Learned estimates of DFT results for known or invented materials

Compound, Theory, Free energy of grain boundary segregation [eV]
germanium in cobalt at 600 K, ML-r2SCAN meta-GGA, -0.32
platinum in aluminum at 550 K, ML-r2SCAN meta-GGA, -0.57
hydrogen in gold at 450 K, ML-r2SCAN meta-GGA, -0.15
carbon in ruthenium at 900 K, ML-r2SCAN meta-GGA, -1.03
Rh dissolved in Co (hcp) at 500 K, ML-r2SCAN meta-GGA, -0.19
mercury in aluminum at 650 K, ML-r2SCAN meta-GGA, -0.43
zinc in silver at 400 K, ML-r2SCAN meta-GGA, -0.13
O in Pt at 900 K, ML-r2SCAN meta-GGA, -0.46
N in W at 800 K, ML-r2SCAN meta-GGA, -2.78
palladium in molybdenum at 550 K, ML-r2SCAN meta-GGA, -1.18
Bi in Cu at 900 K, ML-r2SCAN meta-GGA, -1.00
Li dissolved in Co (hcp) at 700 K, ML-r2SCAN meta-GGA, -0.19